Values estimated by a neural network for real and hypothetical materials.

TcGe (space group No. 198)
functional: ML-DFT-r2SCAN
intrinsic resistivity at 300 K: 90 micro-ohm cm

Na2Ga2GeO6 (space group No. 43)
functional: ML-DFT-r2SCAN
valence-band hole effective mass: 6.9 mₑ

InAs1−xPx (x = 0.75)/Si1−xGex (x = 0.15625) heterojunction grown on In0.25Al0.75P(001)
functional: ML-HSE06+SOC
remark: this method failed a lab check
valence band offset Ev(InAs0.25P0.75) − Ev(Si0.84375Ge0.15625): 0.09 eV

Cs2MgTe2 (space group No. 72), Sc-on-Mg substitution, at the defect's most favorable μ limit
functional: ML-r2SCAN+rVV10 with HSE06 band edges
remark: further charges may be stable
formation energy with the Fermi level at midgap: 0.04 eV

Ga2S2 (space group No. 189), N-on-S substitution
functional: ML-r2SCAN+rVV10 with HSE06 band edges
remark: further charges may be stable
(0/-) level relative to the valence band maximum: 0.61 eV

Na2ThAs2 (space group P-3m1)
functional: ML-r2SCAN+rVV10
predicted Eg: 1.58 eV

Sb(0001)/1L-SnS2 contact
functional: ML-r2SCAN+rVV10
work per unit area to rigidly separate the interface: 0.28 J/m2

Sb3Rh2Zn3 (space group No. 63)
functional: ML-DFT-r2SCAN
Drude plasma frequency: 3.75 eV

AgBi5Te2 (space group R3m)
functional: ML-DFT-HSE06
predicted Eg: 0.00 eV

cubic BaSe(100) on top of cubic GaSb(110)
functional: ML-r2SCAN+rVV10 with HSE06 band edges
valence band offset Ev(BaSe) − Ev(GaSb): -1.50 eV

H-terminated diamond(001) contacted by SnP3
functional: ML-r2SCAN with HSE06 band edges
remark: this method failed a lab check
n-type Schottky barrier: 4.87 eV

amorphous As12Ga7Sb8Se73
functional: ML-DFT-HSE06
remark: a learned potential made the glass
predicted E_gap (excl. tail states): 1.82 eV

Ba2AuZn6Ga (space group No. 12)
functional: ML-DFT-r2SCAN
Drude plasma frequency: 3.08 eV

Ni2Fe2CoIrAl2 (space group No. 115)
functional: ML-DFT-r2SCAN
predicted Eg: 0.00 eV

In0.0625Ga0.9375P/Ge on Al0.6875Ga0.3125As(001)
functional: ML-HSE06+SOC
remark: this method failed a lab check
conduction band offset Ec(Ge) − Ec(In0.0625Ga0.9375P): -0.05 eV

MoWSe6 (space group No. 119), temperature: 300
functional: ML-DFT-r2SCAN
Tr(κL)/3 of the isotopically pure material at room temperature (BTE, r2SCAN functional): 7.5 W/(m·K)